Rough figures, taken from calculations and perturbed at random.

We consider a nearest-neighbor Si<sub>Hf</sub>–O<sub>i</sub> pair in monoclinic ordered Hf<sub>0.5</sub>Zr<sub>0.5</sub>O<sub>2</sub> (Pc, #7, ordered arrangement of the alloy atoms), for which the approximate DFT (r2SCAN) metastable transition level above valence band (+1/0) is about 0.5 eV.
Checked the approximate DFT (r2SCAN) metastable transition level above valence band (-1/-2) for a nearest-neighbor Al<sub>Hf</sub>–Sc<sub>Hf</sub> pair in monoclinic HfO<sub>2</sub> (P2<sub>1</sub>/c, #14) and got 0.84 eV.
Approximate hybrid DFT (HSE06) metastable transition level above valence band (0/-1) for a H<sub>i</sub> center in 3C-SiC (F-43m, #216): 0.6 eV.
[approximate hybrid DFT (HSE06)] The metastable transition level above valence band (-3/-4) for Al on Hf's site next to Ga on Hf's site in HfZrO4 (Pc, an ordered alloy) (remark: some electrons of Al_Hf–Ga_Hf(-4) may be the host's own; Al_Hf–Ga_Hf(-4) may not be converged) is 5.63 eV.
In the approximate hybrid DFT (HSE06) description of interstitial O next to interstitial O in HfZrO4 (Pc, an ordered alloy), the metastable transition level above valence band (0/-1) is about 2.64 eV.
[approximate hybrid DFT (HSE06)] The metastable transition level above valence band (0/-1) for C on Al's site next to Ge on Al's site in alpha-Al2O3 (R-3c) is 5.63 eV.
For the metastable transition level above valence band (0/-1) of interstitial Cu in monoclinic HfO2 (P21/c), approximate DFT (r2SCAN) yields 3.43 eV.
Density functional theory with approximate DFT (r2SCAN) puts the metastable transition level above valence band (-3/-4) for a V<sub>Ti</sub> center in rutile (TiO<sub>2</sub>) (remark: sensitive to the host's soft mode) at -0.3 eV.
Modelling a nearest-neighbor C<sub>O</sub>–La<sub>Zr</sub> pair in monoclinic ZrO<sub>2</sub> (P2<sub>1</sub>/c, #14) with approximate DFT (r2SCAN), one finds that the metastable transition level above valence band (+3/+2) is 2.59 eV.
When a nearest-neighbor F<sub>O</sub>–N<sub>O</sub> pair in hexagonal La<sub>2</sub>O<sub>3</sub> (remark: F_O–N_O(+3) has rearranged away from the named sites; the host may rearrange around F_O–N_O(+3)) is treated with approximate hybrid DFT (HSE06), the metastable transition level above valence band (+4/+3) is about 1.38 eV.
[approximate hybrid DFT (HSE06)] The metastable transition level above valence band (-1/-2) for a nearest-neighbor Mg<sub>Sc</sub>–Zr<sub>Sc</sub> pair in cubic Sc<sub>2</sub>O<sub>3</sub> (Ia-3, #206) is about 5.5 eV.
Approximate DFT (r2SCAN) predicts the metastable transition level above valence band (+3/+2) for a vacancy of O next to interstitial H in rutile SnO2 (P42/mnm) to be about 1.1 eV.
Entry for a nearest-neighbor F<sub>O</sub>–Ga<sub>Zr</sub> pair in monoclinic ZrO<sub>2</sub>: approximate hybrid DFT (HSE06) metastable transition level above valence band (0/-1) = about 5.18 eV.
For a nearest-neighbor F<sub>O</sub>–Y<sub>Hf</sub> pair in monoclinic ordered Hf<sub>0.5</sub>Zr<sub>0.5</sub>O<sub>2</sub> (Pc, #7, ordered arrangement of the alloy atoms), the metastable transition level above valence band (0/-1) at the approximate DFT (r2SCAN) level of theory is about 3.87 eV.
